Approximate values from a learned model for materials that may not exist (not calculations).

Q: What does ML-HSE06+D3 give for Y4Se3S [Cmmm]?
A: The estimated energy gap is 0.00 eV.

Task: estimate the ML-DFT-HSE06 result for trigonal Sr2Zn4AsP3 [#164].
Answer: estimated energy gap 1.10 eV

Task: estimate the ML-DFT-HSE06 result for tetragonal LiHCl2 [#140].
Answer: estimated energy gap 7.11 eV

Q: What does ML-DFT-HSE06 give for monoclinic ZnC4H2O4·2H2O [#9]?
A: The estimated energy gap is 5.30 eV.